ML estimates (not calculations):

ML-DFT (r2SCAN) gives a Pt₃Tc/amorphous HfSiO₄ stack (remark: a learned potential made the glass) a unrelaxed work of separation of 1.02 J/m².
ML-DFT (r2SCAN) predicts that a (112̄3)-oriented rhombohedral Ca₃YAs₃ surface (R3̄, #148) has an ionization potential of 3.81 eV.